These calculated values have been blurred a little, so none is exact.

Entry for the monoclinic BiVO4(010)/spinel MgSc2S4(100) interface: approximate r2SCAN+rVV10 with HSE06 band edges valence band offset (film relative to the substrate) = -1.01 eV.
Modelling the cubic Si(100)/orthorhombic Bi2TeO6(010) interface with approximate r2SCAN+rVV10 with HSE06 band edges, one finds that the valence band offset (film relative to the substrate) is 1.74 eV.
We consider the orthorhombic LaYO3(100)/orthorhombic ScAlN2(010) [wurtzite (10-10)] interface, for which the approximate r2SCAN+rVV10 with HSE06 band edges valence band offset (film relative to the substrate) is -1.34 eV.
Approximate r2SCAN+rVV10 with HSE06 band edges | the tetragonal Bi2O2Te(112)/monoclinic Bi2O3(010) interface | valence band offset (film relative to the substrate) | 2.35 eV
The short answer is that the approximate r2SCAN+rVV10 with HSE06 band edges valence band offset (film relative to the substrate) for the monoclinic Ag2SiS3(001)/cubic BP(100) interface is -1.28 eV.
[approximate r2SCAN+rVV10 with HSE06 band edges] The valence band offset (film relative to the substrate) for the cubic In2O3(110)/M-LiTa3O8(110) interface is about 0.2 eV.
